Estimated by a model fitted to DFT

Within ML-estimated r²SCAN+rVV10, hexagonal Ta3AlC2(0001) covered by tetragonal Nb4N5(100) is found to have a work of separation of 3.8 J/m².
cubic C(111) covered by rhombohedral RbLuO2(0001) was studied in ML-estimated r²SCAN+rVV10, where its work of separation equals 0.5 J/m².
cubic NaCl(100) covered by body-centered cubic Mo(111) was studied in ML-estimated r²SCAN+rVV10 (remark: this method failed a lab check: work of separation), where its work of separation equals 0.7 J/m².
C2/c Cu6Sn5(001) on P-4m2 Si3Ge(110) [diamond structure (100)] was studied in ML-estimated r²SCAN+rVV10 (remark: this method failed a lab check: work of separation), where its work of separation equals 2.2 J/m².
BaWO4(101) with a CoAl(110) overlayer was studied in ML-estimated r²SCAN+rVV10 (remark: this method failed a lab check: a work of adhesion's change between two substrates), where its work of separation equals 0.5 J/m².
A15 Cr3Si(100) covered by tetragonal TiAl(110) was studied in ML-estimated r²SCAN+rVV10, where its work of separation equals 3.8 J/m².
Within ML-estimated r²SCAN+rVV10, P63/mmc CrSb(0001) on P63/mmc InSe(0001) (remark: this method failed a lab check: work of separation) is found to have a work of separation of 1.7 J/m².
Be(0001) on Mo2B(101) (CuAl2 structure) was studied in ML-estimated r²SCAN+rVV10 (remark: this method has passed no lab check, and failed one on pairs that react), where its work of separation equals 4.2 J/m².